# Predictions of a model fitted to DFT (not calculations)

[ML-DFT (r2SCAN)] NiTi3S6 (R-3, no. 148): formation energy from the elements = -1.38 eV atom⁻¹
[ML-r2SCAN with HSE06 band edges] GaN(10-10) covered by HfRh3 (remark: this method failed a lab check): Schottky barrier Φn = 1.16 eV